Estimates for ideal, clean interfaces

Calculations on ZnS (100) [F-43m]/BaHI (001) [P4/nmm] with ML-estimated r2SCAN+rVV10 yield a work of interfacial separation of 0.22 J m⁻².
Calculations on the Ce (001)/TiSi2 (001) (C54 structure) interface with ML-estimated r2SCAN+rVV10 (remark: this method has passed no lab check, and failed one on pairs that react) yield a work of separation (WoS) of 2.59 J m⁻².
Calculations on Cr3Si (100) [Pm-3n]/TaB (111) [Cmcm] with ML-estimated r2SCAN+rVV10 yield a work of interfacial separation of 4.8 J m⁻².
Calculations on WSi2 (001) [I4/mmm]/LaPb3 (100) [Pm-3m] with ML-estimated r2SCAN+rVV10 yield a work of interfacial separation of 2.22 J m⁻².
With ML-estimated r2SCAN+rVV10, we obtain for Co2B (110) [I4/mcm]/SnSe (100) [Pnma] (remark: this method failed a lab check: work of separation) a work of interfacial separation of 2.14 J m⁻².
With ML-estimated r2SCAN+rVV10, we obtain for Pm-3n V3Sb(111) on P63/mmc WSe2(0001) (remark: this method failed a lab check: work of separation) a work of interfacial separation of 1.17 J m⁻².
With ML-estimated r2SCAN+rVV10, we obtain for CrB (111) [Cmcm]/YSi (010) [Cmcm] a work of interfacial separation of 2.5 J m⁻².
Calculations on Ir3Si (110) [I4/mcm]/InBi (001) [P4/nmm] with ML-estimated r2SCAN+rVV10 yield a work of interfacial separation of 2.6 J m⁻².
With ML-estimated r2SCAN+rVV10, we obtain for P63mc MoN(10-10) on Fm-3m Co2FeAl(110) a work of interfacial separation of 3.79 J m⁻².
With ML-estimated r2SCAN+rVV10, we obtain for ZrRu (110) [Pm-3m]/Si3N4 (10-10) [P31c] (remark: this method failed a lab check: work of separation) a work of interfacial separation of 3.55 J m⁻².
Calculations on Y2C (10-14) [R-3m]/Ta2N (10-10) [P-31m] with ML-estimated r2SCAN+rVV10 yield a work of interfacial separation of 3.94 J m⁻².
With ML-estimated r2SCAN+rVV10, we obtain for the Al (001)/HfGeO4 (001) (scheelite structure) interface (remark: this method failed a lab check: a work of adhesion's change between two substrates) a work of separation (WoS) of 1.53 J m⁻².
With ML-estimated r2SCAN+rVV10, we obtain for Ag2GeO3 (011) [P212121]/InGaSb2 (100) [P-4m2] [zincblende (110)] a work of interfacial separation of 1.51 J m⁻².
Calculations on YGa2 (10-11) [P6/mmm]/SnS (100) [Pnma] with ML-estimated r2SCAN+rVV10 (remark: this method failed a lab check: work of separation) yield a work of interfacial separation of 0.79 J m⁻².
Calculations on Fe (110) [Im-3m]/GaTe (20-1) [C2/m] with ML-estimated r2SCAN+rVV10 (remark: this method failed a lab check: work of separation) yield a work of interfacial separation of 1.14 J m⁻².
With ML-estimated r2SCAN+rVV10, we obtain for Nb5N6 (0001) [P63/mcm]/V2GaC (0001) [P63/mmc] a work of interfacial separation of 2.41 J m⁻².
With ML-estimated r2SCAN+rVV10, we obtain for Pm-3m ZrRh3(110) on P63mc MoN(11-20) a work of interfacial separation of 4.08 J m⁻².
Calculations on the K (110)/PbF2 (110) (fluorite structure) interface with ML-estimated r2SCAN+rVV10 (remark: this method failed a lab check: a work of adhesion's change between two substrates) yield a work of separation (WoS) of 0.49 J m⁻².
With ML-estimated r2SCAN+rVV10, we obtain for Sb (0001) [R-3m]/Ir (111) [Fm-3m] a work of interfacial separation of 2.08 J m⁻².
Calculations on YCrO3 (001) [Pnma]/MgH2 (100) [P42/mnm] with ML-estimated r2SCAN+rVV10 yield a work of interfacial separation of 1.99 J m⁻².
With ML-estimated r2SCAN+rVV10, we obtain for BaTiO3 (100) [P4mm]/KHoS2 (0001) [R-3m] a work of interfacial separation of 0.58 J m⁻².
Calculations on LaPt2 (100) [Fd-3m]/Mo2B (001) [I4/mcm] with ML-estimated r2SCAN+rVV10 yield a work of interfacial separation of 3.71 J m⁻².
With ML-estimated r2SCAN+rVV10, we obtain for MgAg (100) [Pm-3m]/GeO2 (100) [P42/mnm] (remark: this method failed a lab check: work of separation) a work of interfacial separation of 2.12 J m⁻².
With ML-estimated r2SCAN+rVV10, we obtain for YSi2 (001) [I41/amd]/Ir2Si (001) [Pnma] a work of interfacial separation of 4.12 J m⁻².
Calculations on P42/nmc Nb4O5(100) on P-4m2 Si3Ge(112) [diamond structure (110)] with ML-estimated r2SCAN+rVV10 (remark: this method failed a lab check: work of separation) yield a work of interfacial separation of 2.82 J m⁻².
Calculations on HfIr3 (111) [Pm-3m]/PdCoO2 (01-15) [R-3m] with ML-estimated r2SCAN+rVV10 yield a work of interfacial separation of 3.06 J m⁻².
Calculations on HfW2 (110) [Fd-3m]/YAlO3 (100) [Pnma] with ML-estimated r2SCAN+rVV10 (remark: this method failed a lab check: work of separation) yield a work of interfacial separation of 2.51 J m⁻².
Calculations on P63/mcm Hf5Ge3(10-10) on Fm-3m YSe(100) with ML-estimated r2SCAN+rVV10 yield a work of interfacial separation of 1.99 J m⁻².
Calculations on Ta5N6 (0001) [P63/mcm]/SnSb2Te4 (0001) [R-3m] with ML-estimated r2SCAN+rVV10 (remark: this method failed a lab check: work of separation) yield a work of interfacial separation of 1.87 J m⁻².
Calculations on PbZrO3 (001) [Pbam]/ZnIn2Te4 (001) [I-4] with ML-estimated r2SCAN+rVV10 yield a work of interfacial separation of 0.94 J m⁻².
With ML-estimated r2SCAN+rVV10, we obtain for YSi (010) [Cmcm]/GaF3 (11-20) [R-3c] (remark: this method failed a lab check: work of separation) a work of interfacial separation of 2.2 J m⁻².
Calculations on SrAu2O4 (100) [I41/a]/SiC (111)B [F-43m] with ML-estimated r2SCAN+rVV10 yield a work of interfacial separation of 4.74 J m⁻².